These calculated values have been blurred a little, so none is exact

Within approximate HSE06, Ti(Hf)–H(i) in HfO2 (space group Pca2_1) is found to have a charge-state transition level (+1/0) referenced to the VBM of 3.24 eV.